Approximate values: calculated results with some random noise added.

For an arsenic–nitrogen defect pair (As_Ge–N_O) in tetragonal germanium oxide (remark: As_Ge–N_O(+4) has rearranged away from the named sites; As_Ge–N_O(+4) may not be converged), the approximate hybrid DFT (HSE06) charge-state transition level (4+/+) referenced to the VBM is about 0.1 eV.
With the approximate PBE0 functional, the charge-state transition level (2+/+) referenced to the VBM for a niobium–hydrogen defect pair (Nb_Zr–H_i) in monoclinic zirconium oxide works out to 3.8 eV.
When a tungsten–zinc defect pair (W_In–Zn_Ga) in IGZO (InGaZnO4) (No. 10, an ordered alloy) is treated with approximate DFT (r2SCAN), the charge-state transition level (+/0) referenced to the VBM is about 1.9 eV.
The table lists the approximate DFT (r2SCAN) charge-state transition level (0/2−) referenced to the VBM for an aluminum–phosphorus defect pair (Al_Si–P_Si) in zircon-type hafnium orthosilicate (remark: Al_Si–P_Si(-2) has rearranged away from the named sites) as 4.78 eV.
System: La on Hf's site next to N on O's site in monoclinic HfO2 (P21/c) (remark: La_Hf–N_O(0) has rearranged away from the named sites; the host may rearrange around La_Hf–N_O(0)); functional: approximate PBE0; charge-state transition level (0/2−) referenced to the VBM: 2.76 eV.
At the approximate hybrid DFT (HSE06) level, the charge-state transition level (0/−) referenced to the VBM for an aluminum–boron defect pair (Al_Si–B_C) in 4H-silicon carbide is about 1.06 eV.
Property: charge-state transition level (2+/+) referenced to the VBM; system: an aluminum–sulfur defect pair (Al_Si–S_O) in α-quartz silicon dioxide; approximate hybrid DFT (HSE06) value: 1.4 eV.
What does approximate hybrid DFT (HSE06) give for the charge-state transition level (0/−) referenced to the VBM of Au on Si's site next to Bi on Si's site in diamond cubic Si (Fd-3m)? about 0.11 eV.
[approximate hybrid DFT (HSE06)] The charge-state transition level (+/−) referenced to the VBM for a bismuth–oxygen defect pair (Bi_Ge–O_i) in diamond-cubic germanium (remark: the host may rearrange around Bi_Ge–O_i(-1)) is 0.9 eV.
With the approximate PBE0 functional, the charge-state transition level (4+/0) referenced to the VBM for N on O's site in rutile GeO2 (P42/mnm) (remark: the host may rearrange around N_O(+4)) works out to 1.16 eV.
The entry for Si on Zr's site next to Ti on Zr's site in monoclinic ZrO2 (P21/c) (remark: some electrons of Si_Zr–Ti_Zr(-2) may be the host's own; some electrons of Si_Zr–Ti_Zr(-3) may be the host's own) records the approximate PBE0 charge-state transition level (2−/3−) referenced to the VBM as about 5.02 eV.
The value we adopt for the approximate hybrid DFT (HSE06) charge-state transition level (0/2−) referenced to the VBM of a scandium–hydrogen defect pair (Sc_Si–H_i) in 4H-silicon carbide (No. 186) is about 2.5 eV.
Note on C on O's site in hexagonal La2O3 (P-3m1): charge-state transition level (0/−) referenced to the VBM with approximate hybrid DFT (HSE06) is about 3.22 eV.
